According to ML-HSE06 + spin-orbit coupling, the GaSb/CdSSe (75% Se) heterojunction, coherently strained to (110)-oriented GaAs (remark: this method failed a lab check) has an electron barrier from the first layer into the second of -0.49 eV. At the ML-HSE06 + spin-orbit coupling level, the In₀.₁₂₅Al₀.₈₇₅As₀.₇₅P₀.₂₅/In₀.₁₈₇₅Al₀.₈₁₂₅P₀.₈₇₅Sb₀.₁₂₅ heterojunction, coherently strained to (001)-oriented InP (remark: this method failed a lab check) shows an electron barrier from the first layer into the second of -0.14 eV.